Hf3Nb gate electrode on a-SiO2 | ML-r2SCAN (remark: a learned potential made the glass) | work per unit area to separate the interface without relaxation 3.33 J/m2
orthorhombic TiMn4W3 (space group Pmmm, #47) | ML-PBEsol | ρ(300 K) 21.8 μΩ cm
Ni2InAlO5 (space group C2), at 300 K | ML-r²SCAN+U | lattice thermal conductivity κ_pure of isotopically pure material 14.9 W/(m·K)
Cr5Ir6Si (space group Immm) | ML-r2SCAN | formation energy per atom -0.35 eV per atom
orthorhombic Y5Bi4Se (space group Immm, #71) | ML-r²SCAN+rVV10 | predicted band gap E_g 0.00 eV
rhombohedral Sc2InSe (space group R-3m, #166) | ML-r2SCAN | Drude plasma frequency 3.61 eV
monoclinic Tl2PuCl4F2 (space group C2/m, #12) | ML-r²SCAN+rVV10 | valence-band hole effective mass 2.87 m_0
orthorhombic Eu4Ga2IBrN4 (space group P21212, #18) | ML-r2SCAN (remark: without LO-TO splitting) | highest optical phonon frequency at Γ 647 1/cm
a-HfLaSiAlOx (Hf:La:Si:Al = 42:34:15:9) | ML-r²SCAN+rVV10 (remark: a learned potential made the glass) | mass density 6.80 g cm⁻³
monoclinic TmZn5Si2Ag2Au5(100) surface (space group C2/m, #12) | ML-r2SCAN | surface energy 0.93 J/m2
C4H6N14Ni (space group P-1), (10-1) surface, from the bulk band edges | ML-r2SCAN | VBM depth below vacuum 5.72 eV
a-Ge–Si–Se (41 at.% Ge, 5 at.% Si and 54 at.% Se) | an ML model of a learned potential | mass density 4.44 g cm⁻³
HfP2S6 (space group P42/m) | ML-r2SCAN | static ε_r 8.7
tetragonal Ta2Fe11PbO18 (space group P42/mnm, #136), neutral oxygen vacancy (V_O), μ_O at the O-rich limit | ML-r2SCAN | formation enthalpy 4.45 eV
monoclinic SrTcH9 (space group P2, #3), strontium vacancy (V_Sr) | ML-DD-RSH-CAM (remark: further charges may be stable) | acceptor level (0/1-) above E_v 2.23 eV
orthorhombic InIrO4 (space group Fmm2, #42) | ML-r2SCAN | formation energy per atom -1.17 eV per atom
interface of SrZrO3 with BiGaxIn1−xO3 (x = 0.5), strained to Y0.5Bi0.5Sc0.25Lu0.75O3 (001) | an ML model of a dielectric-dependent hybrid+SOC (remark: this method failed a lab check) | valence band offset ΔE_v (positive if lower in the second layer) -1.26 eV
cubic Ba2LuNpO6 (space group Fm-3m, #225) | ML-r2SCAN | bulk modulus K 134 GPa
a-Sb–Te–S (24 at.% Sb, 20 at.% Te and 56 at.% S) | ML-r²SCAN+rVV10 (remark: a learned potential made the glass) | Young's modulus 18.9 GPa
amorphous Sn65Ga28Si7 oxide | ML-r²SCAN+rVV10 (remark: a learned potential made the glass) | formation energy per atom (E_form) -1.87 eV per atom
LaGaSnGe (space group Pmmm) | ML-r2SCAN | Drude plasma frequency 6.51 eV
hexagonal LiTlAs2S4 (space group P6122, #178) | ML-HSE06 | electronic part of the relative permittivity (ε_el) 6.43
ThScSi3Cl (space group Cmcm) | ML-r2SCAN | formation energy per atom -1.02 eV per atom
interface of In0.4375Al0.375Ga0.1875As with AlAs1−xSbx (x = 0.25), strained to InP (001) | ML-HSE06+SOC (remark: this method failed a lab check) | conduction band offset ΔE_c (positive if lower in the first layer) 0.33 eV